These calculated values have been blurred a little, so none is exact

formula, space group, case, theory, result
AlN (aluminum nitride), -, complex formed by lithium on the aluminum site and a vacancy on the nitrogen sublattice, approximate HSE, (+2/+1) level's depth below the conduction band minimum 5.57 eV
θ-Al2O3, C2/m, F on O's site next to a vacancy of Al, approximate HSE, (0/-1) level's depth below the conduction band minimum 5.55 eV